Machine-learning estimates, not calculations

Compound; Symmetry; Case; Theory; Remark; Result
bixbyite In2O3; -; I_O–Si_In complex; ML-predicted HSE06; shallow levels aren't counted; (4+/2+) level's depth below the conduction band minimum 2.15 eV
rutile GeO2; P42/mnm; P on O's site next to interstitial Cl; estimated HSE06; shallow levels aren't counted; (2+/+) level's depth below the conduction band minimum 2.3 eV
GaN; -; Na_Ga–Sn_Ga complex; ML-predicted HSE06; shallow levels aren't counted; (+/0) level's depth below the conduction band minimum 2.94 eV
cuprite Cu2O; -; Re_Cu–Re_Cu complex; ML-estimated HSE06; shallow levels aren't counted; (3+/2+) level's depth below the conduction band minimum 1.88 eV
Si; -; H_i–Ni_i complex; estimated HSE06; shallow levels aren't counted; (+/-) level's depth below the conduction band minimum 0.51 eV
4H-SiC; P63mc, #186; Nb_Si–N_i complex; ML-predicted HSE06; shallow levels aren't counted; (+/0) level's depth below the conduction band minimum 2.1 eV
α-quartz SiO2; P3221, #154; P_Si–Sc_Si complex; ML-HSE06; shallow levels aren't counted; (+/0) level's depth below the conduction band minimum 7.21 eV
c-BN; -; Re_B–Cu_i complex; ML-HSE06; shallow levels aren't counted; (4+/3+) level's depth below the conduction band minimum 5.72 eV